Surrogate-model predictions

At the ML-r²SCAN+rVV10 level, Fm-3m TaN(100) on Cmc21 Rb2Se3(010) (remark: this method failed a lab check: work of separation) shows an interface separation energy of 0.81 J m⁻².
At the ML-r²SCAN+rVV10 level, tetragonal PdHg(101) on hexagonal Mo$_2$GaC(0001) shows an interface separation energy of 3.42 J m⁻².
At the ML-r²SCAN+rVV10 level, P63/mmc Ho(10-11) on Fm-3m TiN(100) shows an interface separation energy of 2.28 J m⁻².
According to ML-r²SCAN+rVV10, a film of Al(111) on Ni$_2$Si(100) (Co2Si type) (remark: this method has passed no lab check, and failed one on pairs that react) has a work of interfacial separation per unit area of 3.12 J m⁻².
According to ML-r²SCAN+rVV10, AlB2-type YbSi$_2$(11$\bar{2}$0) on orthorhombic Pd$_7$Se$_4$(010) has an interface separation energy of 2.68 J m⁻².
At the ML-r²SCAN+rVV10 level, zinc-blende BeTe(110) on β-YSF(10$\bar{1}$0) shows an interface separation energy of 0.73 J m⁻².
According to ML-r²SCAN+rVV10, Pm-3m HoTl(110) on Cmc21 Si2N2O(110) (remark: this method failed a lab check: work of separation) has an interface separation energy of 2.25 J m⁻².
At the ML-r²SCAN+rVV10 level, P4/nmm InBi(102) on Im-3m W(110) shows an interface separation energy of 2.48 J m⁻².
At the ML-r²SCAN+rVV10 level, hexagonal NdGa$_2$(10$\bar{1}$2) on orthorhombic HfSi$_2$(010) shows an interface separation energy of 2.66 J m⁻².
At the ML-r²SCAN+rVV10 level, tetragonal MnPd(101) on orthorhombic SrSn(001) shows an interface separation energy of 1.85 J m⁻².
According to ML-r²SCAN+rVV10, cubic CdSe(110) on trigonal SrZn$_2$P$_2$(0001) has an interface separation energy of 0.52 J m⁻².
At the ML-r²SCAN+rVV10 level, cubic ZrRu(110) on monoclinic ZrTe$_3$(001) shows an interface separation energy of 2.21 J m⁻².
At the ML-r²SCAN+rVV10 level, hexagonal PtSb(10$\bar{1}$0) on tetragonal Hf$_2$Si(211) shows an interface separation energy of 2.53 J m⁻².
At the ML-r²SCAN+rVV10 level, P-4m2 AlGaAs2(001) [zincblende (100)] on Fm-3m NiO(100) shows an interface separation energy of 1.02 J m⁻².
At the ML-r²SCAN+rVV10 level, cubic TbHg(110) on cubic FeSi(100) (remark: this method failed a lab check: work of separation) shows an interface separation energy of 2.98 J m⁻².
According to ML-r²SCAN+rVV10, rhombohedral NiCl$_2$(0001) on spinel ZnCr$_2$O$_4$(110) has an interface separation energy of 0.3 J m⁻².
According to ML-r²SCAN+rVV10, a film of Pb(001) on TaB(111) (CrB type) (remark: this method has passed no lab check, and failed one on pairs that react) has a work of interfacial separation per unit area of 1.82 J m⁻².
According to ML-r²SCAN+rVV10, Fm-3m Pb(100) on P6/mmm ThNi2(10-11) has an interface separation energy of 1.8 J m⁻².
At the ML-r²SCAN+rVV10 level, a film of Pb(001) on KBr(110) (rock salt type) (remark: this method failed a lab check: a work of adhesion's change between two substrates) shows a work of interfacial separation per unit area of 0.29 J m⁻².
At the ML-r²SCAN+rVV10 level, cubic LaMg$_2$(111) on tetragonal CoSn$_2$(110) shows an interface separation energy of 2.35 J m⁻².
According to ML-r²SCAN+rVV10, cubic LaSb(100) on tetragonal Mo$_5$Ge$_3$(110) has an interface separation energy of 2.04 J m⁻².
At the ML-r²SCAN+rVV10 level, Pm-3m Cu3Au(110) on Im-3m Li(100) shows an interface separation energy of 2.5 J m⁻².
According to ML-r²SCAN+rVV10, tetragonal WB(001) on tetragonal TiAl$_3$(001) has an interface separation energy of 4.24 J m⁻².
At the ML-r²SCAN+rVV10 level, orthorhombic Si$_2$N$_2$O(010) on trigonal Se(10$\bar{1}$0) shows an interface separation energy of 0.58 J m⁻².